Estimates, from a fitted model

For each compound: ML-estimated formation enthalpy [eV/atom]; ML-estimated average atomic volume [Å³/atom]; ML-estimated bulk modulus B [GPa]; ML-estimated melting point T_m [K]; ML-estimated highest Raman-active frequency [cm⁻¹]
Pd$_{4}$F$_{11}$ is -1.32, 13.09, 30.3, 744, 545
SrSn$_{2}$ is -0.53, 32.0, 36.8, 1144, 162
HfCl3 is -1.96, 27.3, 17.4, 801, 359
WO$_{2.57}$F$_{0.43}$ is -2.28, 13.16, 119, 1520, 1059
cubic FeNi$_{5}$ [No. 216] is -0.08, 11.12, 184, 1627, 300
orthorhombic Si$_{2}$Os [No. 58] is -0.41, 14.00, 222, 1927, 519
FeAgSe2O8 is -0.91, 13.54, 54, 857, 955
NaCuS is -0.81, 17.22, 47.5, 1155, 283